Output of a DFT surrogate for known or invented materials (not calculations):

Calculations on tetragonal Ni2BaSi2 (I4/mmm, No. 139) with ML-r2SCAN meta-GGA yield a θ_D of 310 K.
Calculations on Ba8PtAg2 (C2/m) with ML-r2SCAN meta-GGA yield a ΔH_f (incl. SOC) of -0.26 eV per atom.